ML-r²SCAN predicts that SiB5C (C2/m, monoclinic) has an estimated E_gap of 2.13 eV. ML-HSE06 predicts that a neutral vacant Se site (Vac_{Se}) in Mg5Se4S (R3m, rhombohedral) (Se-rich regime) has an energy of formation of 4.45 eV. ML-r²SCAN, quasi-harmonic to first order gives olivine-type LiScSiO4 a r2SCAN-calculated average linear thermal expansivity at room temperature of 11.4 ppm/K. ML-TASK gives RaSrZnP2 (Cmc2_1, orthorhombic) an estimated E_gap of 1.40 eV.